# Values estimated by a neural network (not simulated directly)

In₂Te₂S (space group #166) was studied in ML-r2SCAN meta-GGA, where its formation energy from the elements equals -0.45 eV atom⁻¹.
Within ML-r2SCAN meta-GGA, the (011̄8) Fe₃Co₂ surface (space group #166) is found to have a WF of 4.74 eV.
Within ML-r2SCAN+rVV10 with HSE06 band edges, Nb₂O₅(100) grown on SrO(100), fit 2 is found to have a valence band offset of Nb₂O₅ with respect to SrO of -1.03 eV.
amorphous Ta42Si39La19 oxynitride with 40% N was studied in ML-r2SCAN meta-GGA (remark: a learned potential made the glass), where its energy of formation per atom equals -2.28 eV atom⁻¹.
Within ML-r2SCAN on a learned potential's paths, Oᵢ migration in K₆Bi₂O (space group #148) (ion charge: -2, path: the easiest) is found to have an activation energy for migration of 0.65 eV.
Within ML-r2SCAN meta-GGA, Th₃Ge₆Mo₆CSe₂ (space group #123) is found to have a formation energy from the elements of -0.60 eV atom⁻¹.
Within ML-r2SCAN+rVV10 with HSE06 band edges, the CuSe₂(001)/PbBi₂S₄(001) interface, fit 2 (remark: this method failed a lab check) is found to have a Schottky barrier to the conduction band of 0.12 eV.
BiSbPt₃S₃O₁₂ (space group #156) was studied in ML-HSE06 hybrid DFT, where its estimated band-gap energy equals 2.29 eV.